Learned estimates of DFT results for materials that may not exist (not calculations).

When the MnCoCu₂Si₂Bi₆ (1 3 0) surface (#8) is calculated with ML-r2SCAN+rVV10, the surface energy γ is 0.66 J m⁻².